Estimated by a model fitted to DFT

We ran ML-predicted r2SCAN+rVV10 on Cmcm HfSi2(010) on Fm-3m Ag(111) and found that its work of separation is 2.34 J m-2.